Surrogate-model predictions

We ran estimated r2SCAN+rVV10 on hexagonal Y₅Si₃ (0001) deposited on cubic indium phosphide (111)A (remark: this method failed a lab check: work of separation) and found that its work of separation is 2.38 J m⁻².